{"compound": "a-(TiO2)0.455(Al2O3)0.198(ZrO2)0.347", "method": "ML-r²SCAN with HSE06's shift", "remark": "a learned potential made the glass; this method failed a lab check", "estimated Tauc gap [eV]": 4.30}